ML-r2SCAN gives BiRu on amorphous ZrO2 with 2 O/nm² between them (remark: a learned potential made the glass; this method failed a lab check) an EWF of 4.61 eV.
ML-r2SCAN gives the (100) monoclinic Ag2Ge(NO3)4 surface in No. 14 an E_surf of 0.17 J m⁻².